Estimates for ideal, clean interfaces

Fm-3m Na2S(111) on Fm-3m Li2S(110) by ML-estimated r2SCAN+rVV10 => work of separation 0.44 J/m^2